{"compound": "monoclinic NaH4La(C2O4)2", "space_group": "P2_1/c", "method": "ML-r2SCAN+rVV10 shifted to the HSE06 gap", "static index of refraction (electronic only)": 1.64}
{"compound": "triclinic Na2Ba4K2Sb2AsP", "space_group": "P1", "method": "ML-r2SCAN+rVV10 shifted to the HSE06 gap", "static index of refraction (electronic only)": 2.74}
{"compound": "Rb2CuCl5", "space_group": "I4mm", "method": "ML-r2SCAN+rVV10 shifted to the HSE06 gap", "static index of refraction (electronic only)": 2.53}
{"compound": "triclinic As16H14CoSi2O5", "space_group": "P-1", "method": "ML-r2SCAN+rVV10 shifted to the HSE06 gap", "static index of refraction (electronic only)": 2.27}
{"compound": "monoclinic Ni2CoAs2O8", "space_group": "P2_1", "method": "ML-r2SCAN+U shifted to the HSE06 gap", "static index of refraction (electronic only)": 1.87}
{"compound": "MgLaS2F", "space_group": "P4/nmm", "method": "ML-r2SCAN+rVV10 shifted to the HSE06 gap", "static index of refraction (electronic only)": 2.27}
{"compound": "Ca13Ti5O20", "space_group": "Pnma", "method": "ML-r2SCAN+U shifted to the HSE06 gap", "static index of refraction (electronic only)": 2.10}
{"compound": "triclinic Na4Cu(P3O9)2·4H2O", "space_group": "P-1", "method": "ML-r2SCAN shifted to the HSE06 gap", "static index of refraction (electronic only)": 1.513}